Machine-learning estimates, not calculations

cubic GaP, C(i)-Li(Ga) by ML-estimated HSE06 hybrid DFT (remark: shallow levels aren't counted) → ε(0/+1) − E_v 0.3 eV